MgPdO3 in #14 by ML-r2SCAN+rVV10 => formation enthalpy -1.55 eV/atom
amorphous B68Al32 oxynitride with 50% N by ML-r2SCAN+rVV10 (remark: a learned potential made the glass) => Young's modulus E 116 GPa
BiSc3Te6 in #166 by ML-HSE06 + SOC => effective mass of holes 0.36 mₑ
Mg4PdAu2 in #166 by ML-r2SCAN meta-GGA => intraband plasma frequency 5.83 eV
RaSr2Te3 in #164, H_i by ML-HSE06 hybrid DFT (remark: further charges may be stable) => charge-state transition level (+/0) referenced to the VBM 1.19 eV
Ti6RuSb2 in P-62m by ML-r2SCAN meta-GGA => estimated electronic band gap 0.00 eV
non-crystalline (ZrO2)0.55(TiO2)0.392(La2O3)0.058 by ML-r2SCAN+rVV10 (remark: a learned potential made the glass) => Young's modulus E 125 GPa
orthorhombic MgSiN2 (100) on a trigonal MgCl2 (0001) substrate by ML-r2SCAN+rVV10 with HSE06 band edges => valence band offset E_v(MgSiN2) − E_v(MgCl2) 2.81 eV
BaRaUZnO6 in #2 by ML-HSE06, on the structure from r2SCAN+U => optical dielectric constant 4.04
non-crystalline (SnO2)0.43(GeO2)0.4(TiO2)0.17 by ML-r2SCAN with HSE06's shift (remark: a learned potential made the glass; this method failed a lab check) => estimated E_g (Tauc) 3.54 eV
Ac2NFTe in #2 by ML-r2SCAN meta-GGA => effective mass of holes 1.44 mₑ
non-crystalline (CaO)0.792(TiO2)0.167(Ta2O5)0.042 by ML-r2SCAN with HSE06's shift (remark: a learned potential made the glass; this method failed a lab check) => estimated E_g (Tauc) 4.69 eV